About these data: all values are estimated by a machine-learned model of the named method and are neither calculated nor measured. Some random noise has been added.

When the B(i)-Hf(i) complex in zinc-blende BAs is treated with ML-HSE06, the binding energy for neutral defects (energy cost of separating the pair) is 1.8 eV.
Using ML-HSE06, we find that the binding energy for neutral defects (energy cost of separating the pair) for a pair made of Zn-site Li and O-site Se in wurtzite ZnO (P63mc) is 0.7 eV.
ML-HSE06 binding energy (positive if they attract) (between neutral defects) for a vacancy–Ca defect pair (VGa–CaGa) in CuAu-I ordered InGaAs₂ (ordered mixed crystal): about 1.8 eV.
ML-HSE06 puts the complex binding energy for neutral defects (energy cost of separating the pair) for a complex of a Sb dopant on a B site and a Sc dopant on a B site in zinc-blende BN at about 0.8 eV.
Checked the ML-HSE06 E_b (> 0 is attractive) for neutral defects for Cl on C's site next to interstitial W in 4H-SiC (P63mc) and got 2.0 eV.
In ML-HSE06, the complex binding energy (neutral defects, energy cost of separating the pair) associated with the Si_Zn-Te_Se associate in ZnSe (zinc monoselenide) is 0.42 eV.
Property: E<sub>bind</sub> (isolated defects minus complex) for neutral pair from neutral constituents; system: O<sub>i</sub>-Co<sub>i</sub> in zirconium(IV) silicate (I4<sub>1</sub>/amd, No. 141); ML-HSE06 value: about 4.4 eV.
